## Zr$_{2}$Ir$_{2}$Ga (P4$_{2}$/mnm)
ML-r2SCAN meta-GGA results
shear modulus: 50 GPa

## Sn$_{6}$Sb$_{9}$Te$_{10}$Se$_{4}$ (Pm)
ML-r²SCAN+rVV10 results
shear modulus: 16.3 GPa

## BaIrAg2 (Cmcm)
ML-r2SCAN meta-GGA results
shear modulus: 22.3 GPa

## Mg$_{2}$Re$_{3}$O$_{12}$ (Cmm2)
ML-r2SCAN meta-GGA results
shear modulus: 22.3 GPa

## Ni$_{2}$NbK (P2$_{1}$/c)
ML-r2SCAN meta-GGA results
shear modulus: 16.0 GPa

## LuZn3N3 (P3m1)
ML-r2SCAN meta-GGA results
shear modulus: 86 GPa

## Be$_{4}$Cu$_{3}$Sn$_{3}$ (R$\bar{3}$)
ML-r2SCAN meta-GGA results
shear modulus: 41.4 GPa

## Y$_{4}$SnGa$_{12}$ (Im$\bar{3}$m)
ML-r2SCAN meta-GGA results
shear modulus: 27.7 GPa